Estimates for ideal, clean interfaces

film of hexagonal LaCu2(10-11) on cubic iron rhodium (110)
functional: surrogate r2SCAN+rVV10
ideal work of separation (W_sep): 2.75 J/m2

P63mc BeO(0001)A on Pnma PbBr2(001)
functional: surrogate r2SCAN+rVV10
ideal work of separation (W_sep): 0.51 J/m2

film of hexagonal scandium diboride (11-20) on cubic Ni3Ge(100)
functional: surrogate r2SCAN+rVV10
ideal work of separation (W_sep): 5.43 J/m2

film of tetragonal Ir3Si(101) on orthorhombic Pd3S(001)
functional: surrogate r2SCAN+rVV10
ideal work of separation (W_sep): 2.89 J/m2

film of zinc-blende beryllium telluride (110) on hexagonal tungsten disulfide (0001)
functional: surrogate r2SCAN+rVV10
ideal work of separation (W_sep): 0.21 J/m2

film of orthorhombic copper monotelluride (001) on fcc nickel(100)
functional: surrogate r2SCAN+rVV10
ideal work of separation (W_sep): 1.71 J/m2

film of L10 platinum manganese (001) on cubic TiW(100) [bcc (100)]
functional: surrogate r2SCAN+rVV10
ideal work of separation (W_sep): 4.25 J/m2

film of monoclinic titanium monoxide (201) on cubic sodium chloride (100)
functional: surrogate r2SCAN+rVV10
remark: this method failed a lab check: work of separation
ideal work of separation (W_sep): 0.71 J/m2